# A fitted model's guesses for known or invented materials (not first-principles results)

ML-r²SCAN+rVV10 predicts that C₂₇H₂₄FeN₂ [#1] has a bulk modulus K of 13 GPa.
ML-r²SCAN predicts that Al₃P₅ [#166] has a bulk modulus K of 89 GPa.
ML-r²SCAN+rVV10 predicts that Na₃Bi₅Te₉Se₃ [#216] has a bulk modulus K of 28 GPa.
ML-r²SCAN+rVV10 predicts that Sb₄P₂S [#166] has a bulk modulus K of 42 GPa.
ML-r²SCAN+rVV10 gives ThZrS₂O₈F₄ [#12] a bulk modulus K of 54 GPa.
ML-r²SCAN+U gives Sr₇HgZr₁₆O₄₈ [#12] a bulk modulus K of 119 GPa.
ML-r²SCAN predicts that ZrMoN₂ [#194] has a bulk modulus K of 283 GPa.
ML-r²SCAN predicts that TiCr₄N₁₀ [#187] has a bulk modulus K of 273 GPa.
ML-r²SCAN+U predicts that Sr2RhPtO6 [C2/m] has a bulk modulus K of 154 GPa.
ML-r²SCAN predicts that Si6Ge5Pt32 [Cmm2] has a bulk modulus K of 228 GPa.
ML-r²SCAN predicts that BaAg₃Co₂ [#221] has a bulk modulus K of 69 GPa.
ML-r²SCAN predicts that Y₄RhIn [#216] has a bulk modulus K of 64 GPa.